# Surrogate-model predictions for possibly hypothetical materials

formula, symmetry, theory, elastic stiffness constant C11 [GPa]
OsNbO4, "P21212, orthorhombic", ML-r2SCAN meta-GGA, 373
Ta4NbB6, "Cmmm, orthorhombic", ML-r2SCAN meta-GGA, 609
CuZrCo, "Ima2, orthorhombic", ML-r2SCAN meta-GGA, 215
La2Al2In2O, "I4/mmm, tetragonal", ML-r2SCAN meta-GGA, 120
YCuAuSe, "R3m, rhombohedral", ML-r2SCAN meta-GGA, 107
Re2Fe3Nb, P63/mmc, ML-r2SCAN meta-GGA, 382
Ca4H2Rb2O4, "P21/c, monoclinic", ML-r2SCAN+rVV10, 88
MgMnAl2O6, "R3, rhombohedral", ML-r2SCAN+U, 428
Y5Zr3Bi8, R-3m, ML-r2SCAN meta-GGA, 114
CaSr2Zn3, "P4/mmm, tetragonal", ML-r2SCAN meta-GGA, 52
HfTiAl, "Cm, monoclinic", ML-r2SCAN meta-GGA, 205
CrPd9Au2, "P4/mmm, tetragonal", ML-r2SCAN meta-GGA, 212
MnAlF5, "Cmcm, orthorhombic", ML-r2SCAN+U, 209
La3BaCrS7, "P63, hexagonal", ML-r2SCAN and HSE06, 93
MgRh6PAs3, P-6m2, ML-r2SCAN meta-GGA, 286
Ca2PrSbO6, "P21/c, monoclinic", ML-r2SCAN meta-GGA, 221